Rough figures, taken from calculations and perturbed at random

monoclinic hafnia in No. 14, In_Hf-Sn_Hf pair by approximate HSE06 → pairing energy for Fermi level at the conduction band minimum (positive if bound) -0.12 eV